Every entry in this file is a machine-learned estimate of what the listed functional would return, not a calculated or measured result. Some random noise has been added.

Modelling a substitutional Mg atom at the interface of W on Ge(001) (remark: an idealized interface) with ML-estimated r2SCAN, one finds that the segregation energy (final minus initial energy as the dopant leaves the semiconductor interior for the best interface site) is -2.17 eV.
Result for interstitial Mn at the interface of Si(001) with an overlayer of La5Si3 (remark: an idealized interface), ML-estimated r2SCAN level, interfacial dopant segregation energy: about -1.8 eV.
Note that the ML-estimated r2SCAN+rVV10 relaxed separation work for a film of Ir(111) on O-ended PtCoO2(0001) (delafossite structure) with H at 8.3 atoms per nm² at the interface (remark: this method has passed no lab check, and failed one on pairs that react) is about 0.9 J/m2.
The pair stabilization energy (energy saved by combining two neutral defects into a neutral complex) obtained with ML-estimated HSE06 for the 1NN complex of substitutional Mo on the Ge site with a single vanadium interstitial in germanium is 2.68 eV.
Method: ML-estimated HSE06; property: neutral-state binding energy; structure: the nearest-neighbour pair of interstitial Ta and Zr substituting for Si in SiGe (F-43m); value: 1.3 eV.
The ML-estimated r2SCAN work of separation (relaxed, with the impurity staying on whichever surface gives the lower energy) for Os(0001) in contact with PbF2(110) (fluorite structure) across an interface containing 5.1e14 atoms/cm² of C (remark: not checked against measurements) is 0.1 J/m².
The entry for the Sb(0001)/Ta-ended ε-Fe2N-type Ta2N(10-11) junction incorporating 7.1 N atoms per square nanometre (remark: this method has passed no lab check, and failed one on pairs that react) records the ML-estimated r2SCAN+rVV10 relaxed film-substrate work of separation as 0.8 J/m².
Evaluating the binding energy (neutral pair relative to its separate neutral parts, positive if bound) for a single O interstitial and the Cu-on-Mg substitution in adjacent positions in the MgO (Fm-3m) lattice with ML-estimated HSE06 gives 0.8 eV.
For an interface between Yb3Si5 and SiGe(001) containing a substitutional Sn atom (remark: an idealized interface), the segregation energy per atom (most stable interface position minus a position inside the semiconductor) expected from ML-estimated r2SCAN is -0.45 eV.
The predicted association energy (energy released on pairing, with all species neutral) for the nearest-neighbour pair of P on the Al sublattice and the N monovacancy in wurtzite AlN, using ML-estimated HSE06, is 1.09 eV.
For the first-neighbour pair formed by a single Si atom replacing La and Au on the Al sublattice in rhombohedral LaAlO3, we find the ML-estimated HSE06 pair binding strength (energy by which the neutral pair lies below its separate neutral constituents) to be about 4.1 eV.
The ML-estimated HSE06 result for the binding energy of the nearest-neighbour pair of La on the Ge sublattice and Te on the Ge sublattice in germanium (remark: all defects neutral) is 1.96 eV.
The entry for Mo substituting for Ge and a substitutional vanadium atom side by side in Ge records the ML-estimated HSE06 pair binding strength (energy by which the neutral pair lies below its separate neutral constituents) as about 2.3 eV.
If you need the total binding energy (neutral cluster relative to all its separate neutral parts, positive if bound) for a vacant site bordered by one Ga and three Se in substitutional positions in germanium, ML-estimated HSE06 gives 6.6 eV.
